Predictions of a model fitted to DFT for materials that may not exist (not first-principles results):

CaTc2Si2 (I4/mmm) by ML-DFT-r2SCAN → absorption cross section per particle volume (C_abs/V) for a small sphere immersed in water, 700 to 1350 nm 6.92 μm²/μm³
YPt2Zn10 (Cmcm) by ML-DFT-r2SCAN → absorption cross section per particle volume (C_abs/V) for a small sphere immersed in water, 700 to 1350 nm 3.41 μm²/μm³
Ta5Al15Cu3Ge2W5 (P6_3mc) by ML-DFT-r2SCAN → absorption cross section per particle volume (C_abs/V) for a small sphere immersed in water, 700 to 1350 nm 4.20 μm²/μm³
Hf2Nb5Ni6 (R-3m) by ML-DFT-r2SCAN → absorption cross section per particle volume (C_abs/V) for a small sphere immersed in water, 700 to 1350 nm 3.71 μm²/μm³